ML estimates for real and hypothetical materials (not simulated directly):

According to ML-r2SCAN, Mg14TiO23 (P1) (remark: without LO-TO splitting) has a highest zone-center phonon of 933 cm-1. According to ML-r2SCAN+U, NdTeO3 (Cmc21) (remark: without LO-TO splitting) has a highest zone-center phonon of 693 cm-1. According to ML-r2SCAN, Sc3RhO6 (R-3) (remark: without LO-TO splitting) has a highest zone-center phonon of 675 cm-1. According to ML-r2SCAN, Mg(OH)2·H2O (P31c) (remark: without LO-TO splitting) has a highest zone-center phonon of 3775 cm-1. According to ML-r2SCAN, Gd3(BO3)2(OH)3 (Pba2) (remark: without LO-TO splitting) has a highest zone-center phonon of 3775 cm-1. At the ML-r2SCAN level, NbFeRuAl (F-43m) (remark: without LO-TO splitting) shows a highest zone-center phonon of 321 cm-1. According to ML-PBE0, LiSbO3 (R3c) (remark: without LO-TO splitting) has a highest zone-center phonon of 807 cm-1. At the ML-r2SCAN level, KSr2Th2As3O24 (Amm2) (remark: without LO-TO splitting) shows a highest zone-center phonon of 1122 cm-1. At the ML-r2SCAN level, BaAgP (Pnma) (remark: without LO-TO splitting) shows a highest zone-center phonon of 239 cm-1. At the ML-r2SCAN level, NbNi4As2 (P42/mnm) (remark: without LO-TO splitting) shows a highest zone-center phonon of 303 cm-1. According to ML-r2SCAN+rVV10, Al3CdCu3Te3S4 (Cmcm) (remark: without LO-TO splitting) has a highest zone-center phonon of 468 cm-1. According to ML-r2SCAN+rVV10, Cs2Te3 (Cmc21) (remark: without LO-TO splitting) has a highest zone-center phonon of 167 cm-1. According to ML-r2SCAN+rVV10, Bi2Te5P2OsC2 (P-3m1) (remark: without LO-TO splitting) has a highest zone-center phonon of 1201 cm-1. At the ML-r2SCAN+rVV10 level, Cs3IrH6 (Fm-3m) (remark: without LO-TO splitting) shows a highest zone-center phonon of 2034 cm-1. According to ML-r2SCAN, Sr2Ir(OH)8 (P21/c) (remark: without LO-TO splitting) has a highest zone-center phonon of 3775 cm-1. At the ML-HSE06 level, CaLaSiTaO4N2 (P21) (remark: without LO-TO splitting) shows a highest zone-center phonon of 1050 cm-1. At the ML-r2SCAN+rVV10 level, NiCl2·H2O (Pnma) (remark: without LO-TO splitting) shows a highest zone-center phonon of 3687 cm-1. According to ML-r2SCAN+U, Ca2MnO4 (P-1) (remark: without LO-TO splitting) has a highest zone-center phonon of 714 cm-1. According to ML-r2SCAN, Ti3Nb2Ga2P2Ru3 (I4/mmm) (remark: without LO-TO splitting) has a highest zone-center phonon of 394 cm-1. According to ML-r2SCAN, CuGeSn (I4/mmm) (remark: without LO-TO splitting) has a highest zone-center phonon of 198 cm-1. At the ML-r2SCAN level, Na2Pb3I8 (C2/m) (remark: without LO-TO splitting) shows a highest zone-center phonon of 143 cm-1. At the ML-r2SCAN+rVV10 level, LiYCl4 (I41/a) (remark: without LO-TO splitting) shows a highest zone-center phonon of 343 cm-1. According to ML-r2SCAN, Ca3La3Al9CO23 (P63/m) (remark: without LO-TO splitting) has a highest zone-center phonon of 1159 cm-1. At the ML-r2SCAN+rVV10 level, Cu3TaTe4 (I-4c2) (remark: without LO-TO splitting) shows a highest zone-center phonon of 227 cm-1.